Neural-network predictions (not simulated directly):

BaGeF6 (R-3m), interstitial F by ML-r²SCAN with HSE06 band edges (remark: further charges may be stable) => trap level E$_t$ − E$_v$ (0/1-) 3.21 eV
Ga$_{0.375}$In$_{0.625}$As/InP, coherently strained to (001)-oriented AlP$_{0.3125}$Sb$_{0.6875}$ by ML-HSE06 with spin–orbit coupling (remark: this method failed a lab check) => VBM of the first layer relative to the second layer 0.41 eV
orthorhombic V$_8$Al$_7$Y$_{12}$Ba$_4$Si$_2$ (Amm2) by ML-DFT (r2SCAN) => plasma energy ħω_p 1.21 eV
monoclinic Li$_3$BN$_2$ (P2$_1$/c), substitutional Si on the N site by ML-r²SCAN with HSE06 band edges (remark: further charges may be stable) => trap level E$_t$ − E$_v$ (0/1-) 2.57 eV
amorphous Ge38Pb13As15Te34 by ML-r²SCAN with HSE06's shift (remark: a learned potential made the glass; this method failed a lab check) => estimated Tauc bandgap E$_g$ 0.39 eV
YHf2Al3Zn6 (C2/m) by ML-DFT (r2SCAN) => plasma energy ħω_p 3.59 eV
tetragonal Os$_4$EuB$_4$ (P4$_2$/n) by ML-hybrid DFT (HSE06) => estimated band gap E$_g$ 0.00 eV
SrBi8SbPd9 (C2) by ML-r²SCAN+rVV10 => plasma energy ħω_p 3.27 eV
hexagonal AgAlO$_2$(10$\bar{1}$0) on tetragonal CdSnAs$_2$(101) by ML-r²SCAN+rVV10 with HSE06 band edges => VBM of the film relative to the substrate -1.88 eV
TiAl(101) on a TiN(110) (rock salt structure) substrate by ML-r²SCAN+rVV10 (remark: this method failed a lab check) => interfacial cleavage energy 3.46 J/m²
InGaAs$_2$(110)–Zr$_2$Rh interface by ML-r²SCAN with HSE06 band edges (remark: this method failed a lab check) => n-type Schottky barrier -0.16 eV
filled skutterudite Os$_4$ThAs$_{12}$ by ML-DFT (PBEsol) => bulk modulus 157 GPa
cubic ZrIr$_3$(111) covered by cubic TiC(100) by ML-r²SCAN+rVV10 (remark: this method failed a lab check) => work of separation (WoS) 3.69 J/m²
monoclinic Tl$_2$Cd$_3$Sb$_3$ (C2/m) by ML-r²SCAN+rVV10 (remark: without LO-TO splitting) => top zone-centre optical mode 168 cm⁻¹
monoclinic ZnAg$_2$Ge$_2$F$_{14}$ (C2/m) by ML-r²SCAN and HSE06 => static dielectric constant κ 6.14
cubic Ti$_3$Ga$_3$Na$_4$O$_{12}$I (P$\bar{4}$3n) by ML-DFT (r2SCAN) => estimated band gap E$_g$ 4.23 eV
Ga$_{0.21}$Sb$_{0.26}$Te$_{0.29}$Se$_{0.24}$ glass by ML-r²SCAN+rVV10 (remark: a learned potential made the glass) => formation energy per atom -0.26 eV atom⁻¹
zircon ThGeO$_4$(102) surface, from the bulk band edges by ML-hybrid DFT (HSE06) => E$_{vac}$ − E$_{VBM}$ 8.16 eV
orthorhombic YN (Pbam), temperature: 300 by ML-DFT (r2SCAN) => r2SCAN-BTE orientationally averaged lattice thermal conductivity at 300 K in the isotopically pure limit 23.3 W/(m·K)
rhombohedral HfBaF$_6$ (R$\bar{3}$m), native F interstitial by ML-hybrid DFT (HSE06) (remark: further charges may be stable) => trap level E$_t$ − E$_v$ (0/1-) 2.17 eV
Ge$_{0.06}$As$_{0.69}$Te$_{0.06}$Se$_{0.19}$ glass by ML-hybrid DFT (HSE06) (remark: a learned potential made the glass) => estimated E$_g$ excluding tail states 1.70 eV
tetragonal Ni$_2$Zr$_2$Mg (P4/mbm) by ML-DFT (r2SCAN) => modulus of elasticity in shear 45.5 GPa
SiBO$_x$N$_y$ glass (Si:B = 71:29, O:N = 77:23) by ML-r²SCAN with HSE06's shift (remark: a learned potential made the glass; this method failed a lab check) => estimated Tauc bandgap E$_g$ 5.68 eV
Ga$_{0.16}$As$_{0.14}$S$_{0.7}$ glass by ML-r²SCAN+rVV10 (remark: a learned potential made the glass) => gravimetric density 2.87 g/cm3
hexagonal Zr$_3$BiN$_2$ (P6$_3$/mmc) by ML-DFT (r2SCAN) => resistivity ρ at 300 K 53 micro-ohm cm
orthorhombic Ru$_3$PbO$_8$ (Immm) by ML-DFT (r2SCAN) => orientation-averaged linear expansion coefficient α(300 K) 5.4 10⁻⁶/K
monoclinic AuAsO$_4$(001) surface (P2/c), from the bulk band edges by ML-hybrid DFT (HSE06) => E$_{vac}$ − E$_{VBM}$ 8.97 eV
Sr12ZnCd2O15 (I-4m2) by ML-hybrid DFT (HSE06) => electronic part of the relative permittivity (ε$_{el}$) 3.58
monoclinic CuCaS$_2$ (P2$_1$/c) by ML-DFT (r2SCAN) => electronic part of the relative permittivity (ε$_{el}$) 8.4
orthorhombic ordered Cs$_{0.25}$K$_{0.375}$Rb$_{0.375}$Br (Cmmm) by ML-hybrid DFT (HSE06) => estimated band gap E$_g$ 5.42 eV
As8Se9 (R-3m) by ML-r²SCAN+rVV10 => E$_f$ -0.06 eV atom⁻¹
SiGe(110)–Y$_5$Si$_3$ interface by ML-r²SCAN with HSE06 band edges (remark: this method failed a lab check) => n-type Schottky barrier 0.54 eV